Estimates for ideal, clean interfaces

compound & theory & remark & work of separation [J/m²] \\
\hline
Cu3Au(111)/C-terminated W2C(110) & ML-r²SCAN+rVV10 & this method has passed no lab check, and failed one on pairs that react & 2.69 \\
ZrB2(10-11) [P6/mmm]/SiO2(100) [I-42d] & ML-r²SCAN+rVV10 & this method failed a lab check: work of separation & 2.38 \\
P63/mmc Cd(10-11) on Fm-3m BaS(100) & ML-r²SCAN+rVV10 & this method failed a lab check: work of separation & 0.64 \\
Ti(0001)/ThO2(111) & ML-r²SCAN+rVV10 & this method failed a lab check: a work of adhesion's change between two substrates & 1.86 \\
Nb3Sn(111) [Pm-3n]/Au(111) [Fm-3m] & ML-r²SCAN+rVV10 & - & 3.24 \\
Sn(100) [I4_1/amd]/TlAgTe(001) [Pnma] & ML-r²SCAN+rVV10 & this method failed a lab check: work of separation & 0.7 \\
LaSeF(0001) [P6_3/mmc]/InP(111)A [F-43m] & ML-r²SCAN+rVV10 & - & 0.94 \\
Zn(0001)/LiF(110) & ML-r²SCAN+rVV10 & this method failed a lab check: a work of adhesion's change between two substrates & 0.45 \\
NiAl(110) [Pm-3m]/LiBr(100) [Fm-3m] & ML-r²SCAN+rVV10 & this method failed a lab check: work of separation & 0.28 \\
AuSn(0001) [P6_3/mmc]/Tl(0001) [P6_3/mmc] & ML-r²SCAN+rVV10 & - & 1.62 \\
Co2MnGe(110) [Fm-3m]/W(100) [Im-3m] & ML-r²SCAN+rVV10 & - & 5.09 \\
Ti3SiC2(0001) [P6_3/mmc]/WB2(0001) [P6_3/mmc] & ML-r²SCAN+rVV10 & - & 7.18 \\
LaRh2(111) [Fd-3m]/MoO2(100) [P2_1/c] & ML-r²SCAN+rVV10 & - & 2.06 \\
Mo2N(001) [I4_1/amd]/NaNO3(11-20) [R-3c] & ML-r²SCAN+rVV10 & this method failed a lab check: work of separation & 1.18 \\
P-6m2 MoC(10-10) on P6/mmm TaB2(10-12) & ML-r²SCAN+rVV10 & - & 4.4 \\
InBi(001) [P4/nmm]/PrHg(100) [Pm-3m] & ML-r²SCAN+rVV10 & - & 1.73 \\
Co(110) [Fm-3m]/Fe3Al2Si4(010) [Cmcm] & ML-r²SCAN+rVV10 & - & 4.37 \\
BaNb4O6(001) [P4/mmm]/Ag(111) [Fm-3m] & ML-r²SCAN+rVV10 & - & 1.14 \\
Ir(110) [Fm-3m]/FeF2(001) [P4_2/mnm] & ML-r²SCAN+rVV10 & this method failed a lab check: work of separation & 1.59 \\
AlO2H(100) [Pnma]/GaSb(110) [F-43m] & ML-r²SCAN+rVV10 & - & 0.25 \\
NbSb2(20-1) [C2/m]/Y4C5(110) [Pbam] & ML-r²SCAN+rVV10 & - & 1.74 \\
P63/mmc BaAgP(10-10) on Pnnm PtO2(110) & ML-r²SCAN+rVV10 & - & 2.25 \\
Cu2SnTe3(101) [Imm2]/Cu2WS4(001) [I-42m] & ML-r²SCAN+rVV10 & this method failed a lab check: work of separation & 0.31 \\
BeTe(100) [F-43m]/HfO2(100) [Pca2_1] & ML-r²SCAN+rVV10 & - & 1.23 \\
Au(111)/TiSi(110) & ML-r²SCAN+rVV10 & this method has passed no lab check, and failed one on pairs that react & 2.5 \\
Ta5N6(0001) [P6_3/mcm]/Nb4AlC3(0001) [P6_3/mmc] & ML-r²SCAN+rVV10 & - & 2.63 \\
Ti2AlC(0001) [P6_3/mmc]/NdSe(100) [Fm-3m] & ML-r²SCAN+rVV10 & - & 2.17 \\
Hf5Si3(10-10) [P6_3/mcm]/FePt(001) [P4/mmm] & ML-r²SCAN+rVV10 & - & 5.2 \\
ScAl3(111) [Pm-3m]/Zr3AlN(001) [Cmcm] & ML-r²SCAN+rVV10 & - & 2.54 \\
CuAu(110) [P4/mmm]/KZnF3(110) [Pm-3m] & ML-r²SCAN+rVV10 & this method failed a lab check: work of separation & 0.59 \\
Ti2GaC(0001) [P6_3/mmc]/V3Sb(111) [Pm-3n] & ML-r²SCAN+rVV10 & - & 3.93 \\
Ti2N(110) [P4_2/mnm]/ThO2(111) [Fm-3m] & ML-r²SCAN+rVV10 & this method failed a lab check: work of separation & 1.96 \\